formula & functional & remark & Young's modulus [GPa] \\
\hline
amorphous (TiO₂)₀.₈₈(WO₃)₀.₁₂ & ML-r2SCAN+rVV10 & a learned potential made the glass & 105 \\
amorphous (SiO₂)₀.₉₈₅(La₂O₃)₀.₀₁₅ & ML-r2SCAN+rVV10 & a learned potential made the glass & 67 \\
amorphous Co₅₀Nb₃B₄₇ (at.%) & ML-r2SCAN & a learned potential made the glass; the modulus is about 15% above a fully relaxed glass's & 233 \\
amorphous Co67Ni29Si4 oxynitride with 12% N & ML-r2SCAN+rVV10 & a learned potential made the glass & 104 \\
amorphous Zr₄₉Zn₄₇Co₄ (at.%) & ML-r2SCAN & a learned potential made the glass; the modulus is about 15% above a fully relaxed glass's & 85 \\
amorphous (Al₂O₃)₀.₂₅₈(TeO₂)₀.₂₆₄(HfO₂)₀.₂₅₂(ZrO₂)₀.₂₂₆ & ML-r2SCAN+rVV10 & a learned potential made the glass & 113 \\
amorphous Co₆₇Zr₂₀Cr₁₃ (at.%) & ML-r2SCAN & a learned potential made the glass; the modulus is about 15% above a fully relaxed glass's & 126 \\
amorphous (SiO₂)₀.₄₅(SnO₂)₀.₃₃(SrO)₀.₂₂ & ML-r2SCAN+rVV10 & a learned potential made the glass & 75 \\